ordered CeTe0.5Se1.5 (space group P-3m1) was studied in ML-r²SCAN+rVV10, where its effective hole mass equals 1.50 m_e. Within ML-r²SCAN+rVV10, Na3PS4 (space group Pnma) is found to have an effective hole mass of 1.90 m_e. strontium magnesium sulfide (SrMg2S3) (space group Cmce) was studied in ML-r²SCAN+rVV10, where its effective hole mass equals 0.98 m_e. Within ML-r²SCAN+rVV10, Tm2(C2O4)3·6H2O (space group P-1) is found to have an effective hole mass of 10.6 m_e. Within ML-r2SCAN, Li3Sr2OsO6 (space group C2/m) is found to have an effective hole mass of 6.3 m_e. Within ML-r²SCAN+U, zinc iron oxide (Zn8Fe2O11) (space group P2) is found to have an effective hole mass of 3.22 m_e. RbPbSrBr5 (space group C2/c) was studied in ML-r²SCAN+U+rVV10, where its effective hole mass equals 1.59 m_e. Rb4LiSc2CuP4 (space group P-42m) was studied in ML-r²SCAN+rVV10, where its effective hole mass equals 1.62 m_e.